Estimates, from a fitted model

# ML-estimated band gap [electronvolts]; ML-estimated volume per atom [Å³]
Ge0.96In0.04 | 0.61, 23.0
BaO3S0.7Te0.3 | 4.01, 16.61
rhombohedral Sn0.98Ga0.02Te (R3m, rhombohedral) | 0.33, 31.8
Mg3Gd6Cd2Se14 | 2.17, 25.9
Ga2PtS4 | 1.78, 20.7
CsFe0.15Sn0.85Br3 | 1.73, 37.4
Eu0.94Mg0.06S | 1.68, 26.1
V0.0495Sn0.9405In0.02Ga0.02Te | 0.27, 31.3